# Machine-learning estimates for possibly hypothetical materials (not simulated directly)

monoclinic Rb2CdGeSeS3 [No. 8] by ML-DFT (r2SCAN) => largest harvesting figure 0.64 GPa